Values estimated by a neural network for possibly hypothetical materials.

[ML-HSE06] Cu2AlSi2As3Se2 (Imm2): estimated bandgap energy = 0.76 eV
[ML-r²SCAN] Sc7Ga(NbO4)8 (P-4m2), (110) surface: E_surf = 1.04 J/m^2